stannite-type Cu2MgSnS4 by ML-r2SCAN+rVV10 (remark: without LO-TO splitting) → highest phonon wavenumber at q = 0 (without LO–TO splitting) 371 cm-1
Y3ScTa2Mn4Au5 (space group P4/mmm, tetragonal) by ML-DFT-r2SCAN → modulus of rigidity (G) 40.0 GPa
Sr2YCu2 (space group R-3m, rhombohedral) by ML-DFT-r2SCAN → B0 22.6 GPa
Ba2CaSnTe4 (space group P2/m, monoclinic), neutral vacant Te site, tellurium-rich environment by ML-r2SCAN+rVV10 → formation enthalpy 3.67 eV